Pu2BaSrN4 (#63)
functional: ML-r²SCAN
N(EF) including spin-orbit coupling: 0.093 per eV per atom

Sc12Th5La15 (#229)
functional: ML-r²SCAN
N(EF) including spin-orbit coupling: 1.32 per eV per atom

Sn3ZnSb4 (#160)
functional: ML-r2SCAN+rVV10
N(EF) including spin-orbit coupling: 0.173 per eV per atom

Ta3CP (Cmcm)
functional: ML-r²SCAN
N(EF) including spin-orbit coupling: 0.404 per eV per atom